| crystal | space group | case | method | specific surface energy [J m⁻²] |
|---|---|---|---|---|
| (10-11) AuIr₃Ti₆Zn₄Zr₂ surface | No. 191 | - | ML-DFT (r2SCAN) | 2.0 |
| (20-25) ORu₃ surface | No. 167 | - | ML-DFT (r2SCAN) | 1.8 |
| (13-1) BaCoO₈Te₂ surface | No. 12 | - | ML-r2SCAN+U | 0.5 |
| (0001) BBeMgO surface | No. 164 | - | ML-DFT (r2SCAN) | 1.6 |
| (123) Fe₅Ni₆Si surface | No. 71 | - | ML-DFT (r2SCAN) | 2.2 |
| YZn4Ge2 | C2/m | (40-1) surface | ML-DFT (r2SCAN) | 0.8 |
| (211) Al₂SeSi surface | No. 122 | - | ML-DFT (r2SCAN) | 0.8 |
| (210) AgLa₃N surface | No. 62 | - | ML-r2SCAN+rVV10 | 1.0 |
| ZrMoO4 | P2/c | (120) surface | ML-r2SCAN+U | 1.3 |
| (110) CrMn₂SSe₃ surface | No. 8 | - | ML-DFT (r2SCAN) | 0.5 |
| (100) AlLuRu₄Sc₂ surface | No. 123 | - | ML-DFT (r2SCAN) | 2.0 |
| C7H5ClN2O2 | P-1 | (1-12) surface | ML-r2SCAN+rVV10 | 0.2 |
| Tl6In2AsP3Se6 | C2/m | (20-3) surface | ML-r2SCAN+rVV10 | 0.4 |
| (10-12) HNNb₂ surface | No. 156 | - | ML-DFT (r2SCAN) | 2.1 |
| (10-2) Rb₂Ca(GeO₃)₂·4H₂O surface | No. 14 | - | ML-r2SCAN+rVV10 | 0.5 |
| (1-13) SSe₆TeZn₈ surface | No. 2 | - | ML-r2SCAN+rVV10 | 0.5 |